Rough figures, taken from calculations and perturbed at random

Si2N2O, Ge on interstitial sites [0], orthorhombic | approximate r2SCAN | hopping barrier for long-range diffusion (along [0 0 1]) 0.69 eV
hcp Ru, Mo_Ru + V_Ru complex | approximate r2SCAN | migration energy (in all three dimensions) 2.47 eV
fcc Ir, interstitial C atoms | approximate r2SCAN | hopping barrier for long-range diffusion (in all three dimensions) 1.61 eV
Si (Fd-3m), migration of interstitial Sn, diamond-cubic, charge +2 | approximate r2SCAN | migration barrier (in all three dimensions) 1.41 eV
zinc-blende CdTe, diffusing Ar interstitials carrying total charge 0 | approximate HSE06 | diffusion barrier (in all three dimensions) 0.61 eV
GaSb (F-43m), interstitially diffusing Ar in charge state 0, zinc-blende | approximate r2SCAN | energy barrier for diffusion (excluding formation) (in all three dimensions) 1.26 eV
BAs (F-43m), Cr migration by the interstitial mechanism, zinc-blende, charge 0 | approximate r2SCAN (remark: At the highest saddle the closed shell isn't the lowest electronic state; If the spin changes on the way, to 4 unpaired electrons, the barrier in r2SCAN could be as low as 1.86 eV; If the spin changes on the way, to 4 unpaired electrons, the barrier in HSE06 could be as low as 1.51 eV; If the spin changes on the way, to 2 unpaired electrons, the barrier in r2SCAN in the smaller cell could be as low as 2.58 eV) | kinetic barrier to long-range diffusion (in all three dimensions) 3.87 eV
ZrSiO4 (I41/amd), Pt(i)^+2, zircon-type | approximate r2SCAN | kinetic barrier to long-range diffusion (along [0 0 1]) 0.67 eV
HfO2, mobile interstitial C, q = -2, monoclinic | approximate r2SCAN | migration barrier (within the (1 0 0) plane) 1.79 eV
bixbyite Sc2O3, Mg atom at an interstitial site in charge state +2 | approximate HSE06 (remark: 1 of the search's elastic bands or relaxations gave no result, which could hide a lower path) | migration energy (in all three dimensions) 1.45 eV
Cu2O (Pn-3m), F_int [-1], cuprite | approximate r2SCAN (remark: The lowest form's or the saddle's largest moves, in the smaller cell and then in HSE06, add up to over 0.8 Å, so HSE06's value is less sure) | migration energy (in all three dimensions) 0.09 eV
HfSiO4 (I41/amd), interstitially diffusing Ru in the +2 charge state, zircon-type | approximate r2SCAN (remark: At the highest saddle the closed shell isn't the lowest electronic state; If the spin changes on the way, to 2 unpaired electrons, the barrier in r2SCAN could be as low as 1.84 eV; If the spin changes on the way, to 2 unpaired electrons, the barrier in HSE06 could be as low as 1.96 eV) | migration barrier (along [0 0 1]) 1.97 eV
Al2O3, Sn atom at an interstitial site, q = 0, corundum | approximate r2SCAN (remark: In r2SCAN a form with the displaced host atom further from the guest, or the host further rearranged, lies up to 0.4 eV below the lowest compact form) | migration enthalpy (in all three dimensions) 2.18 eV
BeO (P63mc), interstitial Ni atom in the 0 charge state, wurtzite | approximate r2SCAN | kinetic barrier to long-range diffusion (within the (0 0 1) plane) 0.1 eV
InP (F-43m), interstitial N carrying total charge +1, zinc-blende, unpaired electrons: 2 | approximate HSE06 (remark: If the spin changes on the way, to 0 unpaired electrons, the barrier in r2SCAN could be as low as 1.08 eV; If the spin changes on the way, to 0 unpaired electrons, the barrier in HSE06 could be as low as 1.18 eV) | long-range migration barrier (in all three dimensions) 2.13 eV
ZrO2 (P21/c), Sr_Zr–V_Zr pair, q = -6, monoclinic | approximate r2SCAN (remark: The guest and the vacancy have formal charges of one sign, so they may repel, and be kept together only by the definition) | rate-limiting migration barrier (along [0 1 0]) 3.24 eV
SnO2 (P42/mnm), vanadium migration by the interstitial mechanism, rutile, charge +3, unpaired electrons: 2 | approximate r2SCAN meta-GGA | migration energy (E_m) parallel to [0 0 1] 0.7 eV
BN (F-43m), Hf interstitial carrying total charge +4, zinc-blende | approximate r2SCAN | activation energy for migration (in all three dimensions) 4.15 eV
Y2O3 (Ia-3), Au atom at an interstitial site [-1], bixbyite | approximate r2SCAN | migration enthalpy (in all three dimensions) 1.02 eV
wurtzite GaN, interstitially diffusing Hf [+4] | approximate HSE06 (remark: In r2SCAN a form with the displaced host atom further from the guest, or the host further rearranged, lies up to 0.2 eV below the lowest compact form) | activation energy for migration (within the (0 0 1) plane) 1.69 eV
CaF2, Ni(Ca) diffusing via V(Ca) in charge state -2, fluorite-type, unpaired electrons: 2 | approximate r2SCAN | diffusion barrier (in all three dimensions) 1.44 eV
zinc-blende GaP, C atom at an interstitial site carrying total charge +2 | approximate HSE06 | migration barrier (in all three dimensions) 0.99 eV
In0.5Ga0.5As, with In and Ga in alternate (001) planes (the real alloy is mostly random), interstitial O atoms in charge state 0 | approximate r2SCAN | activation energy for migration (within the (0 0 1) plane) 1.8 eV
MoS2 (P63/mmc), +2 state of Zr interstitial, bulk 2H, unpaired electrons: 2 | approximate HSE06 (remark: r2SCAN's barrier changed by -0.22 eV from the smaller supercell to the larger, so it may not be converged in the cell's size; The lowest form's or the saddle's largest moves, in the smaller cell and then in HSE06, add up to over 0.8 Å, so HSE06's value is less sure) | migration barrier (within the (0 0 1) plane) 1.54 eV